formula; symmetry; method; remark; result
BaCaNiWO6; F-43m, No. 216; ML-r2SCAN+U; without LO-TO splitting; highest optical phonon frequency at Γ 861 cm^-1
TaPd2 on BeTe(001); -; ML-r2SCAN with HSE06 band edges; this method failed a lab check; n-type Schottky barrier height 1.99 eV
In0.5Al0.1875Ga0.3125As/Ga0.3125Al0.6875Sb heterostructure, pseudomorphic on ZnTe(110); -; ML-HSE06 + spin-orbit coupling; this method failed a lab check; valence band discontinuity ΔEv (positive if higher in In0.5Al0.1875Ga0.3125As) -0.42 eV
C6H6BBrO2; P21/c; ML-r2SCAN+rVV10; -; mh* 5.0 m₀